KInSnP2 (R3m, #160), T = 300 K / ML-r²SCAN+rVV10 / isotope-pure lattice thermal conductivity (LTC) 5.5 W/(m·K)
LiZnInSn8Te5Se6 (Cc, #9), temperature: 300 / ML-r²SCAN+rVV10 / direction-averaged phonon thermal conductivity of the isotopically pure crystal at room temperature from the Boltzmann transport equation with r2SCAN 0.61 W/(m·K)
BaIn4Sb2O12 (I4/m), at 300 K / ML-r2SCAN / isotope-pure lattice thermal conductivity (LTC) 4.5 W/(m·K)
YCoTe2 (P-42_1m, #113), T = 300 K / ML-r²SCAN+rVV10 / isotope-pure lattice thermal conductivity (LTC) 2.43 W/(m·K)
Rb2BaPaGeS5 (P-1, #2), T = 300 K / ML-r²SCAN+rVV10 / isotope-pure lattice thermal conductivity (LTC) 0.93 W/(m·K)
Te3S4I2 (P2_1/c, #14), temperature: 300 / ML-r²SCAN+rVV10 / direction-averaged phonon thermal conductivity of the isotopically pure crystal at room temperature from the Boltzmann transport equation with r2SCAN 0.75 W/(m·K)
Ca4La2Cu6PtO15 (P3_2, #145), T = 300 K / ML-r2SCAN / isotope-pure lattice thermal conductivity (LTC) 1.80 W/(m·K)
In3HgAs3P2 (P21/c), at 300 K / ML-r2SCAN / isotope-pure lattice thermal conductivity (LTC) 1.38 W/(m·K)
SrCuInS3 (P2_1/m, #11), temperature: 300 / ML-r2SCAN / direction-averaged phonon thermal conductivity of the isotopically pure crystal at room temperature from the Boltzmann transport equation with r2SCAN 1.93 W/(m·K)
Be2As2O7 (P-1, #2), T = 300 K / ML-r2SCAN / isotope-pure lattice thermal conductivity (LTC) 22.7 W/(m·K)
Sr2TiO4 (P2_1/c, #14), T = 300 K / ML-r2SCAN / isotope-pure lattice thermal conductivity (LTC) 2.15 W/(m·K)
NaInP2 (P2_12_12_1, #19), temperature: 300 / ML-r²SCAN+rVV10 / direction-averaged phonon thermal conductivity of the isotopically pure crystal at room temperature from the Boltzmann transport equation with r2SCAN 1.68 W/(m·K)
Cd4ZnTe5 (I-4, #82) / ML-r2SCAN / direction-averaged phonon thermal conductivity of the isotopically pure crystal at room temperature from the Boltzmann transport equation with r2SCAN 4.5 W/(m·K)
CaBe5N4 (I-4, #82), temperature: 300 / ML-r2SCAN / direction-averaged phonon thermal conductivity of the isotopically pure crystal at room temperature from the Boltzmann transport equation with r2SCAN 14.3 W/(m·K)
AlPSe4 (Cmcm, #63) / ML-r2SCAN / direction-averaged phonon thermal conductivity of the isotopically pure crystal at room temperature from the Boltzmann transport equation with r2SCAN 3.01 W/(m·K)
Ca6As3N (R-3), at 300 K / ML-r²SCAN+rVV10 / isotope-pure lattice thermal conductivity (LTC) 2.90 W/(m·K)
In2VTe4 (P-3m1), at 300 K / ML-r²SCAN+rVV10 / isotope-pure lattice thermal conductivity (LTC) 5.8 W/(m·K)
Zn2SiGeAs4 (I-4) / ML-r2SCAN / direction-averaged phonon thermal conductivity of the isotopically pure crystal at room temperature from the Boltzmann transport equation with r2SCAN 20.4 W/(m·K)
Sc2TiO5 (Pnma, #62) / ML-r2SCAN / direction-averaged phonon thermal conductivity of the isotopically pure crystal at room temperature from the Boltzmann transport equation with r2SCAN 4.6 W/(m·K)
C24H22N8O8Zn (P-1, #2), T = 300 K / ML-r2SCAN / isotope-pure lattice thermal conductivity (LTC) 1.48 W/(m·K)
Bi2SeS2 (R-3m, #166), T = 300 K / ML-r²SCAN+rVV10 / isotope-pure lattice thermal conductivity (LTC) 2.39 W/(m·K)
Ba2TaN3 (Pc, #7), T = 300 K / ML-r2SCAN / isotope-pure lattice thermal conductivity (LTC) 1.58 W/(m·K)
Ba3(NSe4)(NS4) (P-1, #2), T = 300 K / ML-r2SCAN / isotope-pure lattice thermal conductivity (LTC) 0.56 W/(m·K)
NaHg2BTe4 (I-4, #82), temperature: 300 / ML-r2SCAN / direction-averaged phonon thermal conductivity of the isotopically pure crystal at room temperature from the Boltzmann transport equation with r2SCAN 0.34 W/(m·K)